Estimates for ideal, clean interfaces

{"formula": "Ta2Te3(20-1) (C2/m)/HfMo2(100) (Fd-3m) junction", "xc": "ML-predicted r2SCAN+rVV10", "work per unit area to separate the interface into two free surfaces [J m-2]": 1.83}
{"formula": "MgCN2(01-12) (R-3m)/Ga2O3(10-11) (R-3c) junction", "xc": "ML-predicted r2SCAN+rVV10", "work per unit area to separate the interface into two free surfaces [J m-2]": 0.88}
{"formula": "Ta-ended TaB2(0001)–La(111) interface", "xc": "ML-predicted r2SCAN+rVV10", "remark": "this method has passed no lab check, and failed one on pairs that react", "reversible work per unit area to separate the interface into two free surfaces [J m-2]": 3.13}
{"formula": "Ta(110) (Im-3m)/ScPt(110) (Pm-3m) junction", "xc": "ML-predicted r2SCAN+rVV10", "work per unit area to separate the interface into two free surfaces [J m-2]": 3.96}
{"formula": "CaS(100) (Fm-3m)/Cu2CdSnS4(001) (I-42m) junction", "xc": "ML-predicted r2SCAN+rVV10", "work per unit area to separate the interface into two free surfaces [J m-2]": 0.72}
{"formula": "Pd16S7(110) (I-43m)/HfO2(110) (Fm-3m) junction", "xc": "ML-predicted r2SCAN+rVV10", "remark": "this method failed a lab check: work of separation", "work per unit area to separate the interface into two free surfaces [J m-2]": 1.42}
{"formula": "PtCoO2(01-12) (R-3m)/BP(111)A (F-43m) junction", "xc": "ML-predicted r2SCAN+rVV10", "remark": "this method failed a lab check: work of separation", "work per unit area to separate the interface into two free surfaces [J m-2]": 2.27}
{"formula": "Pm-3m SmRh(111) on P-3c1 Mg4Ta2O9(0001)", "xc": "ML-predicted r2SCAN+rVV10", "remark": "this method failed a lab check: work of separation", "work per unit area to separate the interface into two free surfaces [J m-2]": 2.04}